Output of a DFT surrogate

With ML-r2SCAN, we obtain for Cr2 O8 Ti1 (space group No. 31) a static ε_r of 20.

Calculations on Na2 S4 Sn1 Zn1 (space group No. 82) with ML-r2SCAN yield a static ε_r of 8.

With ML-r2SCAN, we obtain for P1 Rh1 S4 (space group No. 142) a static ε_r of 9.

Calculations on Sn2HF3 (space group P213) with ML-r2SCAN yield a static ε_r of 17.

With ML-r2SCAN, we obtain for Bi1 O4 Ru1 (space group No. 60) a static ε_r of 63.

Calculations on Ce1 Li2 Se4 Y1 (space group No. 10) with ML-r2SCAN+rVV10 yield a static ε_r of 20.

With ML-HSEsol, we obtain for La2YNb3O12 (space group C2/c) a static ε_r of 19.

Calculations on LaNb4Tl2Ga3O17 (space group P21/c) with ML-HSE06 yield a static ε_r of 35.

Calculations on SrGa4O7 (space group C2/c) with ML-r2SCAN yield a static ε_r of 9.

With ML-r2SCAN, we obtain for Mg1 P2 (space group No. 15) a static ε_r of 10.

Calculations on Ag1 Bi2 Cd2 F19 Sn2 (space group No. 8) with ML-r2SCAN and HSE06 yield a static ε_r of 11.

With ML-r2SCAN, we obtain for cadmium orthovanadate (space group No. 14) a static ε_r of 14.

With ML-r2SCAN and HSE06, we obtain for H5 Na1 O6 P2 (space group No. 9) a static ε_r of 4.8.

Calculations on O38 S1 Sn12 Ti3 Zr9 (space group No. 2) with ML-r2SCAN yield a static ε_r of 25.

Calculations on PbBi2Te4 (space group R-3m) with ML-r2SCAN and r2SCAN+rVV10 yield a static ε_r of 94.

With ML-r2SCAN+U and HSE06, we obtain for NiCr2O7 (space group P21) a static ε_r of 6.1.

Calculations on O8 Sn1 Ta2 Zn1 (space group No. 113) with ML-HSE06 yield a static ε_r of 30.

With ML-r2SCAN, we obtain for K2Na4MgCoB2S8 (space group Fdd2) a static ε_r of 8.

Calculations on Y4La2O9 (space group P21/c) with ML-r2SCAN yield a static ε_r of 22.

Calculations on Al1 Cr1 La2 O6 (space group No. 14) with ML-r2SCAN yield a static ε_r of 24.

Calculations on manganese thiogallate (space group No. 15) with ML-r2SCAN yield a static ε_r of 10.

With ML-r2SCAN, we obtain for pyrostilpnite silver thioantimonite a static ε_r of 15.

Calculations on NbV3Ga2Co4Sb2 (space group P2/c) with ML-r2SCAN yield a static ε_r of 46.

Calculations on Pt1 S1 Se1 Zn1 (space group No. 2) with ML-r2SCAN and r2SCAN+rVV10 yield a static ε_r of 12.

Calculations on Hg1 K7 Nb7 O24 Sn1 (space group No. 146) with ML-r2SCANh yield a static ε_r of 46.

Calculations on thallium zinc phosphate (space group No. 4) with ML-r2SCAN0 yield a static ε_r of 11.

Calculations on ordered InAs0.2P0.8 (space group No. 115) with ML-r2SCAN yield a static ε_r of 13.

With ML-r2SCAN, we obtain for AlGaH6 (space group Pbcm) a static ε_r of 7.

With ML-r2SCAN, we obtain for Be1 Ga2 O4 (space group No. 62) a static ε_r of 12.

With ML-r2SCAN and HSE06, we obtain for Y2Zn2O5 (space group Pc) a static ε_r of 14.

With ML-r2SCAN, we obtain for Ag2 Cd1 O4 (space group No. 88) a static ε_r of 13.

Calculations on Al3 B1 C3 (space group No. 194) with ML-r2SCAN and r2SCAN+rVV10 yield a static ε_r of 13.